According to ML-r2SCAN+rVV10 with HSE06 band edges, the monolayer phosphorene/Cu(100) interface (remark: this method failed a lab check) has a Schottky barrier height for electrons of 0.42 eV.
According to ML-r2SCAN with HSE06 band edges, YPb2 deposited on Si(111), with C segregation (remark: this method failed a lab check) has a Schottky barrier height for electrons of 0.32 eV.
According to ML-r2SCAN, the (110) facet of V2Tc [I4/mmm] has a vacuum work function of 4.68 eV.
According to ML-r2SCAN, averaged at 300 K, over all directions, Ba4Th3Ag3SClO14 [P-43m] has an avg. m_h* of 1.18 m_e.
According to ML-r2SCAN with HSE06's shift, Ge13Sb19Se68 glass (at.%) (remark: a learned potential made the glass; this method failed a lab check) has an estimated Tauc band gap of 1.56 eV.
At the ML-r2SCAN level, the (310) surface of Ca3Rh2Bi4 [C2/m] shows a vacuum work function of 3.70 eV.
At the ML-r2SCAN+rVV10 level, Cu3Au(111) on SrVO3(110) (cubic perovskite structure) (remark: this method failed a lab check) shows a reversible work per unit area to separate the interface into two free surfaces of 0.93 J/m2.
According to ML-HSE06, F vacancy in MgSnF6 [Fm-3m] (remark: further charges may be stable) has an ε(0/−) − E_v of 6.00 eV.
At the ML-r2SCAN with HSE06 band edges level, PtGa3 deposited on InGaAs2(110) (remark: this method failed a lab check) shows a Schottky barrier height for electrons of 0.05 eV.
According to ML-r2SCAN, LaGaN2 [Pna2_1] has a static dielectric constant ε_0 of 20.4.
At the ML-r2SCAN level, a neutral Sb vacancy in KBeSb [P-1] (Sb-rich) shows an energy of formation of 3.74 eV.
At the ML-r2SCAN with HSE06 band edges level, IrSn2 on AlGaN2(000-1) (remark: this method failed a lab check) shows a Schottky barrier height for electrons of 2.60 eV.